## tetragonal strontium tungsten oxide (SrWO4) (space group I41/a, no. 88), absolute temperature 300 K
ML-r2SCAN meta-GGA results
lattice thermal conductivity κ_pure of isotopically pure material: 3.3 W/mK

## orthorhombic LiAuS (space group Fddd, no. 70)
ML-r2SCAN meta-GGA results
κL (avg., isotopically pure, 300 K, r2SCAN-BTE): 1.71 W/mK

## monoclinic RaAs2O6 (space group C2/c, no. 15)
ML-r2SCAN meta-GGA results
κL (avg., isotopically pure, 300 K, r2SCAN-BTE): 3.14 W/mK

## orthorhombic BaAl2Se4 (space group Cccm, no. 66), absolute temperature 300 K
ML-r2SCAN+rVV10 results
lattice thermal conductivity κ_pure of isotopically pure material: 3.01 W/mK

## triclinic Ba4As2S (space group P1, no. 1), absolute temperature 300 K
ML-r2SCAN+rVV10 results
lattice thermal conductivity κ_pure of isotopically pure material: 0.82 W/mK

## Zn3Si2As2P2 (space group P42/nmc), temperature: 300
ML-r2SCAN meta-GGA results
κL (avg., isotopically pure, 300 K, r2SCAN-BTE): 9.2 W/mK

## hexagonal potassium metaplumbate (K2PbO3) (space group P63/mcm, no. 193)
ML-r2SCAN meta-GGA results
κL (avg., isotopically pure, 300 K, r2SCAN-BTE): 3.7 W/mK

## monoclinic Cs3In4Te6AsS4 (space group C2/c, no. 15), temperature: 300
ML-r2SCAN meta-GGA results
κL (avg., isotopically pure, 300 K, r2SCAN-BTE): 0.249 W/mK

## chalcopyrite silver gallium ditelluride
ML-r2SCAN+rVV10 results
κL (avg., isotopically pure, 300 K, r2SCAN-BTE): 1.63 W/mK

## orthorhombic Al5BiP4 (space group Pna21, no. 33), absolute temperature 300 K
ML-r2SCAN+rVV10 results
lattice thermal conductivity κ_pure of isotopically pure material: 18.8 W/mK

## trigonal Gd2ZnO2Cl4 (space group P-3m1, no. 164), temperature: 300
ML-r2SCAN+D4 results
κL (avg., isotopically pure, 300 K, r2SCAN-BTE): 3.8 W/mK

## Ca2Ta2O7 (space group P-4), at 300 K
ML-r2SCAN+U results
lattice thermal conductivity κ_pure of isotopically pure material: 2.25 W/mK

## orthorhombic C3H8N2O6Zn (space group P212121, no. 19)
ML-r2SCAN meta-GGA results
κL (avg., isotopically pure, 300 K, r2SCAN-BTE): 1.20 W/mK

## orthorhombic Hg2BeS3 (space group Imm2, no. 44), temperature: 300
ML-r2SCAN meta-GGA results
κL (avg., isotopically pure, 300 K, r2SCAN-BTE): 1.02 W/mK

## rhombohedral ThZnAsN (space group R-3m, no. 166)
ML-r2SCAN meta-GGA results
κL (avg., isotopically pure, 300 K, r2SCAN-BTE): 8.0 W/mK

## rhombohedral ZnInPS (space group R3m, no. 160), temperature: 300
ML-r2SCAN meta-GGA results
κL (avg., isotopically pure, 300 K, r2SCAN-BTE): 14.5 W/mK

## orthorhombic CaTi2GeO6 (space group Amm2, no. 38), absolute temperature 300 K
ML-r2SCAN meta-GGA results
lattice thermal conductivity κ_pure of isotopically pure material: 6.5 W/mK

## Cd15Te3Se8S4 (space group P6322)
ML-r2SCAN+rVV10 results
κL (avg., isotopically pure, 300 K, r2SCAN-BTE): 1.65 W/mK

## orthorhombic Sc2SnS5 (space group Pbam, no. 55), temperature: 300
ML-r2SCAN meta-GGA results
κL (avg., isotopically pure, 300 K, r2SCAN-BTE): 4.9 W/mK

## tetragonal MgSnSb2 (space group I-42d, no. 122)
ML-r2SCAN meta-GGA results
κL (avg., isotopically pure, 300 K, r2SCAN-BTE): 8.3 W/mK

## trigonal Ba4Bi2Te3O3F2 (space group P3m1, no. 156), absolute temperature 300 K
ML-r2SCAN meta-GGA results
lattice thermal conductivity κ_pure of isotopically pure material: 1.72 W/mK

## monoclinic Cs3NaAu2P2 (space group Pm, no. 6), absolute temperature 300 K
ML-r2SCAN meta-GGA results
lattice thermal conductivity κ_pure of isotopically pure material: 0.56 W/mK

## rhombohedral BOYS (Sr3Y(BO3)3) (space group R-3, no. 148), absolute temperature 300 K
ML-r2SCAN meta-GGA results
lattice thermal conductivity κ_pure of isotopically pure material: 1.18 W/mK

## CaGeAs2 (space group I-42d)
ML-r2SCAN meta-GGA results
κL (avg., isotopically pure, 300 K, r2SCAN-BTE): 0.95 W/mK